A fitted model's guesses for real and hypothetical materials.

compound, space group, theory, long-wavelength birefringence
BPH, P-3m1, ML-r2SCAN shifted to the HSE06 gap, 0.39